Estimates, from a fitted model

# ML-estimated band gap [eV]; ML-estimated thermal conductivity k [W/mK]
Dy3S2NO 2.60 2.45
Cs2YbTe8 0.60 0.55
Cd2K2O12Se3 4.19 1.73
Cr2O2.98S0.02 3.25 12.5
RbBr0.94I0.06 6.70 1.97
SbS2 1.65 2.02
RbAg5GeTe4 0.70 0.233
I6W 0.80 0.85
CsNb2.88Sb0.12S2O12 3.28 1.75
CsZn0.19W1.81O6 3.40 1.56
Sn0.9Dy0.1Te 0.26 1.40
CsLaZnSe3 2.82 0.80
Gd4O4Se2V 1.14 2.73
Sr0.92Ba0.08NiO2 1.69 3.64
Sn0.2Pb0.8O2 1.72 9.9
Hg0.06Cd0.94O 2.35 4.58
Li6B10Ga2Cd2O23 4.12 2.60
WSe1.85S0.15 1.64 22.5
EuBaGeS4 2.37 1.19
InSb0.99N0.01 0.13 8.7
CaZnPF (P4/nmm, No. 129) 2.21 3.26
O2Si0.6Sn0.4 5.19 11.1
EuLiSbS3 1.45 1.02
Sr2SmTe5Bi 0.90 0.57
CsNa0.05Au0.95S 2.54 0.57
Dy5Se7 1.70 2.36
In0.85Al0.15Sb 0.47 4.61
Cs2SnTeO6 3.41 2.80
AlAuBr4 3.55 0.57
Al2Ga2Ge9Sb4P6 0.84 3.23
Cu6Sn6O24H12 3.03 4.11
LaSbS0.16Se1.84O 0.97 1.19